Neural-network predictions:

ML-DFT (r2SCAN) run on Ta2VMn5Ge2 in P4/mbm finished: formation energy = -0.1 eV per atom
ML-r2SCAN with HSE06 band edges run on Ti3AlC2/Si(110), with H segregation (remark: this method failed a lab check) finished: electron barrier = 0.3 eV
ML-r2SCAN+rVV10 run on LiYZn17 in R3m, (11-26) surface finished: work function = 4.2 eV
ML-r2SCAN with HSE06's shift run on amorphous Si70Ca21B9 oxide (remark: a learned potential made the glass; this method failed a lab check) finished: predicted Tauc gap = 6.9 eV